At the ML-r2SCAN+rVV10 level, Y8As3Te3Se (R-3m) shows a stiffness coefficient c13 of 46 GPa.

According to ML-r²SCAN, Ta2Al3Co (R-3m) has a stiffness coefficient c13 of 97 GPa.

At the ML-r²SCAN level, NbSnGe (Fmmm) shows a stiffness coefficient c13 of 67 GPa.

According to ML-r²SCAN, Ba5Al13Pt3Au2 (P-3m1) has a stiffness coefficient c13 of 36 GPa.

At the ML-r²SCAN level, V4Fe3Ni3B2C3 (P21) shows a stiffness coefficient c13 of 149 GPa.

According to ML-r²SCAN, CoPt2Si4 (Pmmm) has a stiffness coefficient c13 of 120 GPa.

At the ML-r²SCAN level, ScCo2RhC (Cmcm) shows a stiffness coefficient c13 of 135 GPa.

According to ML-r2SCAN+rVV10, N26H40O2 (P-1) has a stiffness coefficient c13 of 14 GPa.

At the ML-r²SCAN level, Mg2Pd2In3 (C2/m) shows a stiffness coefficient c13 of 53 GPa.

At the ML-r²SCAN level, TiNi2Rh3 (Cmmm) shows a stiffness coefficient c13 of 188 GPa.

At the ML-r²SCAN level, La3Y (C2/m) shows a stiffness coefficient c13 of 13 GPa.

According to ML-r2SCAN+rVV10, InSnGaS (Pbam) has a stiffness coefficient c13 of 30 GPa.

At the ML-r²SCAN level, CuPdZn2 (P4/mmm) shows a stiffness coefficient c13 of 139 GPa.

According to ML-r2SCAN+U, BiMnSeO6 (P-31c) has a stiffness coefficient c13 of 99 GPa.

According to ML-r²SCAN, LaScPtSb2 (P63mc) has a stiffness coefficient c13 of 54 GPa.

According to ML-r²SCAN, Ga2Fe9SnN6 (Cmmm) has a stiffness coefficient c13 of 93 GPa.